Estimates, from a fitted model

Columns: ML-estimated formation enthalpy [eV/atom]; ML-estimated Debye temperature [K]; ML-estimated volume modulus [gigapascals]; ML-estimated shear modulus [GPa]
In2Ir2O7 | -1.33, 403, 220, 80
CaHf2 | 0.00, 214, 58, 30.1
SbF5 (antimony pentafluoride) | -2.26, 234, 14, 14.5
FeC (iron monocarbide) | 0.08, 653, 230, 118
Ag2Mn3O7 | -1.46, 340, 130, 37.2
HfAl0.54Zn2.46 | -0.35, 324, 110, 62
CeSBr | -2.40, 231, 49, 23.6
SrSO3 (strontium sulfite) | -2.45, 355, 57, 28.4